Predictions of a model fitted to DFT for materials that may not exist:

ML-r2SCAN+rVV10 run on monoclinic NaMg2InP4 (Cm) finished: vibrational contribution to the free energy at 200 K = 22.6 meV/atom
ML-r2SCAN+U run on triclinic BeTi3V5O16 (P1) finished: hole DOS effective mass = 5.2 m_0